Neural-network predictions for materials that may not exist.

monoclinic Cu2 O14 Sr9 Zn4 (C2/m, no. 12), absolute temperature 300 K; ML-DFT-r2SCAN; isotopically pure lattice thermal conductivity 3.4 W/m-K
CuAuSr2O4 (Cm), at 300 K; ML-DFT-r2SCAN; isotopically pure lattice thermal conductivity 4.8 W/m-K
monoclinic Fe1 Ge2 O6 Sr1 (C2/c, no. 15), absolute temperature 300 K; ML-r2SCAN+U; isotopically pure lattice thermal conductivity 4.6 W/m-K
GaSnSbO6 (P-31c), at 300 K; ML-r2SCAN+U; isotopically pure lattice thermal conductivity 18.5 W/m-K